ML-r2SCAN with HSE06 band edges predicts that Zr on La's site in KNaLaNbO5 (space group P4/nmm) (remark: further charges may be stable) has a (0/+1) CTL above the VBM of 4.4 eV.

ML-r2SCAN with HSE06 band edges predicts that an antimony interstitial in K3SbO3 (space group I-43m, #217) (remark: further charges may be stable) has a (0/+1) CTL above the VBM of 2.0 eV.